Cs$_3$Nb$_2$S$_{11}$ [P2$_1$/c] by ML-r2SCAN and r2SCAN+rVV10 → electronic permittivity 4.55